Surrogate-model predictions

compound & space group & system & theory & result \\
\hline
zircon-type hafnium silicate & - & Mg(Si)–Y(Hf) pair & ML-predicted HSE06 & binding energy (positive if they attract) (Mg_Si(-2) + Y_Hf(-1) → Mg_Si–Y_Hf(-3)) -0.79 eV \\
rhombohedral LaAlO3 & R-3c & In on La's site next to N on O's site & surrogate HSE06 & binding energy (positive if they attract) (In_La(+1) + N_O(+4) + h⁺ → In_La–N_O(+6)) 0.74 eV \\
GaAs (gallium arsenide) & - & Cr(i)–Li(i) pair & ML-predicted HSE06 & binding energy (positive if they attract) (between neutral defects) 0.26 eV \\
zinc-blende InP & F-43m & Na on In's site next to a vacancy of In & surrogate HSE06 & binding energy (positive if they attract) (Fermi level at the conduction band's bottom) -1.1 eV \\